# Learned estimates of DFT results for known or invented materials

formula & method & remark & Schottky barrier Φ$_{p}$ [eV] \\
\hline
molybdenum mononitride on a gallium nitride (0001) substrate & ML-r2SCAN with HSE06 band edges & this method failed a lab check & 2.6 \\